Q: What does ML-r2SCAN+rVV10 give for BaZnSnP4 (No. 122)?
A: The direction-averaged phonon thermal conductivity of the isotopically pure crystal at 300 K from the Boltzmann transport equation with r2SCAN is 2.5 W m⁻¹ K⁻¹.